Estimated by a model fitted to DFT

1. W (space group Im-3m), K hopping via vacancies, bcc, on W's site, paired with a vacancy of W: ML-r2SCAN migration energy 2.21 eV
2. Rh (space group Fm-3m), Nb migration by the vacancy mechanism, fcc, on Rh's site, paired with a vacancy of Rh: ML-predicted r2SCAN kinetic barrier to long-range diffusion 1.82 eV
3. GaSb (space group F-43m), interstitial tin diffusion, zinc-blende, charge -2: estimated HSE06 migration barrier 0.98 eV
4. Al2O3, mobile interstitial Mg, q = 0, θ-phase: ML-predicted r2SCAN hopping barrier for long-range diffusion 0.6 eV
5. Au (space group Fm-3m), He atom at an interstitial site, fcc: surrogate r2SCAN migration enthalpy 0.16 eV
6. MoS2, interstitial I atoms [-1], bulk 2H: surrogate r2SCAN migration enthalpy 1.05 eV
7. monoclinic ZrO2, mobile interstitial Ge, q = +2: ML-estimated HSE06 kinetic barrier to long-range diffusion 2.92 eV
8. bixbyite In2O3, Sn on interstitial sites carrying total charge 0: estimated r2SCAN migration energy 1.26 eV
9. TaC (space group Fm-3m), C-site Mo with an adjacent C vacancy, rock-salt: ML-r2SCAN activation energy for migration 4.2 eV
10. MgO, substitutional Sr on the Mg sublattice diffusing with a Mg vacancy carrying total charge -2, rock-salt: surrogate r2SCAN long-range migration barrier 2.47 eV
11. rutile TiO2, interstitial Ni atom carrying total charge +1: ML-predicted HSE06 activation energy for migration 0.71 eV
12. zinc-blende ZnTe, Fe interstitial [+1]: ML-r2SCAN migration barrier 0.41 eV